ML estimates for real and hypothetical materials (not first-principles results)

According to ML-r²SCAN, Sr2Ni5Ga4 (Fmmm) has a hyperbolic window width of 0.00 eV.
At the ML-r²SCAN+rVV10 level, InMoS2 (P63/mmc) shows a hyperbolic window width of 0.08 eV.